Task: estimate the ML-r2SCAN+rVV10 result for non-crystalline Nb2O5-Ta2O5-Ga2O3 (14 mol% Ta2O5 and 13 mol% Ga2O3, balance Nb2O5) (remark: a learned potential made the glass).
Answer: density 4.65 g/cm³

Task: estimate the ML-r2SCAN+rVV10 result for non-crystalline Sb45La35S20 (remark: a learned potential made the glass).
Answer: density 5.97 g/cm³

Task: estimate the ML-r2SCAN+rVV10 result for non-crystalline SiO2-La2O3-HfO2 (17 mol% La2O3 and 10.5 mol% HfO2, balance SiO2) (remark: a learned potential made the glass).
Answer: density 4.25 g/cm³

Task: estimate the ML-DFT (r2SCAN) result for non-crystalline Zn79N21 (remark: a learned potential made the glass).
Answer: density 5.80 g/cm³

Q: What does ML-r2SCAN+rVV10 give for non-crystalline In2O3-SnO2-CaO (37 mol% CaO and 23.5 mol% In2O3, balance SnO2) (remark: a learned potential made the glass)?
A: The density is 5.73 g/cm³.

Q: What does ML-r2SCAN+rVV10 give for amorphous Ta68Ti19Pb13 oxide (remark: a learned potential made the glass)?
A: The density is 7.17 g/cm³.

Q: What does ML-r2SCAN+rVV10 give for non-crystalline Se47Te47Ge6 (remark: a learned potential made the glass)?
A: The density is 5.07 g/cm³.

Task: estimate the ML-r2SCAN+rVV10 result for non-crystalline ZnO-Ga2O3-SnO2 (19.9 mol% SnO2 and 10.5 mol% Ga2O3, balance ZnO) (remark: a learned potential made the glass).
Answer: density 5.78 g/cm³

Task: estimate the ML-r2SCAN+rVV10 result for amorphous Si83B8Al9 oxynitride with 28% N (remark: a learned potential made the glass).
Answer: density 2.48 g/cm³

Task: estimate the ML-r2SCAN+rVV10 result for non-crystalline MgO-GeO2-ZnO-SiO2 (23 mol% GeO2, 13 mol% ZnO and 8 mol% SiO2, balance MgO) (remark: a learned potential made the glass).
Answer: density 3.78 g/cm³

Q: What does ML-r2SCAN+rVV10 give for amorphous Sn75Hf10Zr8In7 oxide (remark: a learned potential made the glass)?
A: The density is 6.79 g/cm³.

Q: What does ML-r2SCAN+rVV10 give for non-crystalline Sn0.44Zn0.29In0.27O1.575 (remark: a learned potential made the glass)?
A: The density is 6.49 g/cm³.

Q: What does ML-r2SCAN+rVV10 give for amorphous In41Sn36Ba23 oxide (remark: a learned potential made the glass)?
A: The density is 6.29 g/cm³.

Q: What does ML-r2SCAN+rVV10 give for amorphous Si40Al26Y19Ge15 oxynitride with 18% N (remark: a learned potential made the glass)?
A: The density is 3.56 g/cm³.

Task: estimate the ML-r2SCAN+rVV10 result for non-crystalline Ge39Se31As30 (remark: a learned potential made the glass).
Answer: density 4.82 g/cm³

Task: estimate the ML-r2SCAN+rVV10 result for non-crystalline B2O3-Y2O3-SiO2-GeO2 (11.1 mol% SiO2, 10.2 mol% Y2O3 and 3.7 mol% GeO2, balance B2O3) (remark: a learned potential made the glass).
Answer: density 2.49 g/cm³